Compound & Functional & Remark & Work of separation [J/m²] \\
\hline
interface between Ga(010) and Sn-terminated Zr$_{2}$SnC(0001) & ML-r²SCAN+rVV10 & this method failed a lab check & 1.86 \\
interface between Ni(111) and Ta-terminated Ta$_{2}$N(0001) & ML-r²SCAN+rVV10 & this method failed a lab check & 5.75 \\
interface between Os(0001) and ZrC(110) & ML-r²SCAN+rVV10 & this method failed a lab check & 4.84 \\
interface between Rh(111) and InTaO$_{4}$(−111) & ML-r²SCAN+rVV10 & this method failed a lab check & 1.52 \\
interface between Pb(001) and Li$_{2}$SiO$_{3}$(100) & ML-r²SCAN+rVV10 & this method failed a lab check & 0.27 \\
interface between Sn(100) and TaB(111) & ML-r²SCAN+rVV10 & this method failed a lab check & 2.26 \\
CuPd(110) on MoSi2(001) (molybdenum disilicide structure) & ML-r²SCAN+rVV10 & this method failed a lab check & 3.89 \\
interface between Pd(111) and BaSO$_{4}$(001) & ML-r²SCAN+rVV10 & this method failed a lab check & 0.59 \\
interface between V(110) and W-terminated W$_{2}$B(001) & ML-r²SCAN+rVV10 & this method failed a lab check & 5.84 \\
interface between Be(0001) and MoSi-terminated Mo$_{3}$Si(001) & ML-r²SCAN+rVV10 & this method failed a lab check & 3.44 \\
Os(0001) on Ta-ended TaB2(0001) (aluminium diboride structure) & ML-r²SCAN+rVV10 & this method failed a lab check & 6.41 \\
interface between Zn(0001) and SrMoO$_{3}$(110) & ML-r²SCAN+rVV10 & this method failed a lab check & 0.99 \\
interface between Li(110) and ε-TaN-structured TaN(11−20) & ML-r²SCAN+rVV10 & this method failed a lab check & 2.14 \\
Ir(001) on Mo2C(110) (ζ-Fe2N structure) & ML-r²SCAN+rVV10 & this method failed a lab check & 5.22 \\
interface between Rh(111) and corundum-structured In$_{2}$O$_{3}$(11−20) & ML-r²SCAN+rVV10 & this method failed a lab check & 1.91 \\
interface between RuAl(110) and quartz-structured SiO$_{2}$(0001) & ML-r²SCAN+rVV10 & this method failed a lab check & 0.31 \\